Compound & Symmetry & Case & Method & Remark & ε(0/1+) − E_v [eV] \\
\hline
InF3 & R-3c & O on F's site & ML-r2SCAN with HSE06 band edges & further charges may be stable & 1.83 \\
Ho3CuSnS7 & P6_3 & S vacancy (V_S) & ML-DD-RSH-CAM & further charges may be stable; 4f levels left out & 1.11 \\
calcium peroxide & C2/c & Nb replacing O (Nb_O) & ML-hybrid DFT (HSE06) & further charges may be stable & 2.41 \\
Sr3Y2O6 & P-3m1 & Sr vacancy & ML-DD-RSH-CAM & further charges may be stable & 1.46 \\
RbLi2BSe3 & Pmmn & Si on B's site & ML-r2SCAN with HSE06 band edges & further charges may be stable & 1.29 \\
KBa3GeSe3 & I-43m & Se-on-K antisite defect (Se_K) & ML-hybrid DFT (HSE06) & further charges may be stable & 0.70 \\
BaGe2NbN5 & P2_1 & W replacing Nb (W_Nb) & ML-DD-RSH-CAM & further charges may be stable & 2.94 \\
MgCd4O5 & I-4 & Dy on Cd's site & ML-DD-RSH-CAM & further charges may be stable; 4f levels left out & 2.44 \\
Na2WS4 & P-42m & W vacancy (V_W) & ML-r2SCAN+rVV10 with HSE06 band edges & further charges may be stable & 0.87 \\
InSe & P63/mmc & Br on Se's site & ML-r2SCAN+rVV10 with HSE06 band edges & further charges may be stable & 1.17 \\
Al11O15N & P1 & Rh replacing N (Rh_N) & ML-r2SCAN with HSE06 band edges & further charges may be stable & 2.96 \\
Zn4GePdO7 & Fmmm & Pd interstitial (Pd_i) & ML-hybrid DFT (HSE06) & further charges may be stable & 1.38 \\
MgZn3O4 & Cm & Pm replacing Mg (Pm_Mg) & ML-r2SCAN with HSE06 band edges & further charges may be stable; 4f levels left out & 3.04 \\
C23H22O5 & P1 & interstitial Li & ML-DD-RSH-CAM & further charges may be stable & 4.22 \\
Y2WO6 & P212121 & interstitial H & ML-r2SCAN with HSE06 band edges & further charges may be stable & 3.95 \\
Ag2TiO3 & Cmc21 & Sr on Ag's site & ML-r2SCAN with HSE06 band edges & further charges may be stable & 2.05 \\